LaNi2(110) [Fd-3m]/SrCuAs(10-10) [P6_3/mmc] by ML-r²SCAN+rVV10 with HSE06 band edges (remark: this method failed a lab check) => electron barrier height 0.55 eV
Cu2SiO4 (space group I-42m), fluorine at the oxygen position, Δμ at the growth limit of lowest defect ΔHf by ML-r²SCAN with HSE06 band edges (remark: further charges may be stable) => formation energy with the Fermi level at midgap 0.88 eV